According to ML-r²SCAN+rVV10, ZnAl₄As₄Se (#160) has an estimated E_gap of 1.85 eV.